Compound & Space group & Method & Remark & Result \\
\hline
LaBiGeO5 & Pbca & ML-DFT-r2SCAN & - & shear modulus 40.5 GPa \\
HfSiAlO$_{x}$ glass (Hf:Si:Al = 56:31:13) & - & ML-r2SCAN+rVV10 & a learned potential made the glass & formation energy -3.40 eV/atom \\